- In₃Au₂Sc₃ (space group R3m, rhombohedral): ML-r2SCAN meta-GGA elastic stiffness C44 45.6 GPa
- Sc₃₂Si₃Ge₂₁ (space group Imm2, orthorhombic): ML-r2SCAN meta-GGA elastic stiffness C44 57.1 GPa
- Y₃AuO₆ (space group P1̄, triclinic): ML-r2SCAN meta-GGA elastic stiffness C44 69.0 GPa
- CrTaTi (space group Imma, orthorhombic): ML-r2SCAN meta-GGA elastic stiffness C44 51.8 GPa
- RhPuB₂ (space group Pnma, orthorhombic): ML-r2SCAN meta-GGA elastic stiffness C44 108.4 GPa
- Ga₅SrLa₄ (space group P4/mmm, tetragonal): ML-r2SCAN meta-GGA elastic stiffness C44 39.4 GPa
- Cs₂BaSiTe₂Se₂ (space group C2, monoclinic): ML-r2SCAN+rVV10 elastic stiffness C44 8.4 GPa
- Sc2MgGeP4 (space group P3m1): ML-r2SCAN+rVV10 elastic stiffness C44 40.2 GPa
- Pd₆Cu₅YSr₃ (space group P6̄2m, hexagonal): ML-r2SCAN meta-GGA elastic stiffness C44 32.3 GPa
- beryllium chloride (space group P4₂/nmc, tetragonal): ML-r2SCAN+rVV10 elastic stiffness C44 2.6 GPa
- yttrium oxyorthogermanate (space group Pnma, orthorhombic): ML-r2SCAN meta-GGA elastic stiffness C44 88.9 GPa
- PdZn₈Mg₂₄La₃ (space group Fmm2, orthorhombic): ML-r2SCAN meta-GGA elastic stiffness C44 33.9 GPa
- Nb₂Zr₂ThB₆ (space group Cmmm, orthorhombic): ML-r2SCAN meta-GGA elastic stiffness C44 167.7 GPa
- ScGeB₅O₁₀ (space group P2₁/c, monoclinic): ML-r2SCAN meta-GGA elastic stiffness C44 39.7 GPa
- Sr2ErNbO6 (space group P21/c): ML-r2SCAN meta-GGA elastic stiffness C44 82.3 GPa
- HoCsS₂ (space group P6₃/mmc, hexagonal): ML-r2SCAN+rVV10 elastic stiffness C44 27.9 GPa
- Zn₃Ni₂Rh (space group P4/mmm, tetragonal): ML-r2SCAN meta-GGA elastic stiffness C44 116.5 GPa
- IrSrP (space group P4₂/mmc, tetragonal): ML-r2SCAN meta-GGA elastic stiffness C44 29.1 GPa
- BiB₂SbO₈ (space group P2/m, monoclinic): ML-r2SCAN meta-GGA elastic stiffness C44 79.2 GPa
- Ag₅S₂F (space group Cm, monoclinic): ML-r2SCAN meta-GGA elastic stiffness C44 12.2 GPa
- IrPtTe₆ (space group R3̄, rhombohedral): ML-r2SCAN meta-GGA elastic stiffness C44 36.8 GPa
- La2PtSn (space group Amm2): ML-r2SCAN meta-GGA elastic stiffness C44 22.2 GPa
- Ca4SnSe5 (space group I4/mmm): ML-r2SCAN meta-GGA elastic stiffness C44 20.3 GPa
- ZnNd₂Si₃ (space group Imm2, orthorhombic): ML-r2SCAN meta-GGA elastic stiffness C44 69.9 GPa
- ReGa₆Ca₂Sb (space group P3̄m1, trigonal): ML-r2SCAN meta-GGA elastic stiffness C44 31.3 GPa
- In₂IrLaSi (space group I4mm, tetragonal): ML-r2SCAN meta-GGA elastic stiffness C44 38.1 GPa
- ThPtIn (space group P-62m): ML-r2SCAN meta-GGA elastic stiffness C44 59.3 GPa
- YTiAu6 (space group Pmm2): ML-r2SCAN meta-GGA elastic stiffness C44 42.1 GPa
- SbP₄ (space group P2/m, monoclinic): ML-r2SCAN+rVV10 elastic stiffness C44 19.7 GPa
- CoWO₆B (space group P1, triclinic): ML-r2SCAN meta-GGA elastic stiffness C44 48.9 GPa
- ScTi6ZnRhN6 (space group Immm): ML-r2SCAN meta-GGA elastic stiffness C44 123.6 GPa
- Cu₃Ti₂ (space group I4/mmm, tetragonal): ML-r2SCAN meta-GGA elastic stiffness C44 80.1 GPa